ML estimates for materials that may not exist

formula & theory & n-SBH [eV] \\
\hline
film of calcium(001) on rock salt-type sodium chloride (110) & ML-r²SCAN+rVV10 with HSE06 band edges & 0.95 \\
Na(110) on Y2Si2O7(110) (thortveitite structure) & ML-r²SCAN+rVV10 with HSE06 band edges & 1.31 \\
film of ruthenium aluminide (110) on andalusite-type Al2SiO5(101) & ML-r²SCAN+rVV10 with HSE06 band edges & 2.85 \\
RuAl(110) on Nb2O5(111) (B-type pentoxide structure) & ML-r²SCAN+rVV10 with HSE06 band edges & 0.55 \\